Surrogate-model predictions

Q: What does ML-estimated r2SCAN+rVV10 give for Cu(001) on Y2Si2O7(110) (thortveitite structure) (remark: this method failed a lab check: a work of adhesion's change between two substrates)?
A: The work of separation is 1.03 J m⁻².

Q: What does ML-estimated r2SCAN+rVV10 give for I4/mmm In(110) on C2/m Ga2O3(100) (remark: this method failed a lab check: work of separation)?
A: The work of separation is 0.45 J m⁻².

Q: What does ML-estimated r2SCAN+rVV10 give for tetragonal Cs2HgO2 (001) with a cubic YMg (100) overlayer (remark: this method failed a lab check: work of separation)?
A: The work of separation is 0.49 J m⁻².

Task: estimate the ML-estimated r2SCAN+rVV10 result for hexagonal Tc (0001) with a cubic Ir3Ge7 (110) overlayer.
Answer: work of separation 3.5 J m⁻²